orthorhombic NbSn<sub>4</sub>Ir<sub>3</sub>Pd<sub>8</sub> (Pnma, #62)
functional: ML-PBEsol
elastic modulus: 173 GPa

CrNi6Pb (Fm-3m)
functional: ML-r2SCAN
elastic modulus: 203 GPa

monoclinic Mo<sub>36</sub>N<sub>19</sub> (C2/m, #12)
functional: ML-r2SCAN
elastic modulus: 385 GPa

orthorhombic Ge<sub>2</sub>NiIrN (Pmm2, #25)
functional: ML-r2SCAN
elastic modulus: 213 GPa

tetragonal CsCaH<sub>2</sub>F (P4/mmm, #123)
functional: ML-r2SCAN
elastic modulus: 56 GPa

cubic LiRhAl<sub>2</sub> (Fm-3m, #225)
functional: ML-r2SCAN+rVV10
elastic modulus: 174 GPa

Nb15WO40F (C2)
functional: ML-r2SCAN
elastic modulus: 183 GPa

orthorhombic Sr<sub>4</sub>Li<sub>3</sub>Al<sub>8</sub>ZnCu<sub>8</sub> (Pmmn, #59)
functional: ML-PBEsol
elastic modulus: 83 GPa

tetragonal Sr<sub>2</sub>CaIr<sub>4</sub>Sn<sub>3</sub> (P-4m2, #115)
functional: ML-r2SCAN
elastic modulus: 95 GPa

cubic Cs<sub>2</sub>KBF<sub>6</sub> (Fm-3m, #225)
functional: ML-r2SCAN
elastic modulus: 36.2 GPa

rhombohedral Co<sub>2</sub>Cu<sub>2</sub>As<sub>3</sub> (R-3m, #166)
functional: ML-r2SCAN
elastic modulus: 121 GPa

tetragonal YPt<sub>9</sub>In<sub>2</sub> (P4/mmm, #123)
functional: ML-r2SCAN
elastic modulus: 188 GPa

orthorhombic Sr<sub>3</sub>Ir<sub>2</sub>Zn<sub>2</sub> (Pbcm, #57)
functional: ML-r2SCAN+rVV10
elastic modulus: 66 GPa

LaMgPt4In2 (R-3m)
functional: ML-r2SCAN
elastic modulus: 90 GPa

rhombohedral Ra<sub>3</sub>Y<sub>2</sub>O<sub>6</sub> (R-3c, #167)
functional: ML-r2SCAN
elastic modulus: 109 GPa

triclinic LiTi<sub>5</sub>Se<sub>10</sub> (P-1, #2)
functional: ML-r2SCAN+rVV10
elastic modulus: 58 GPa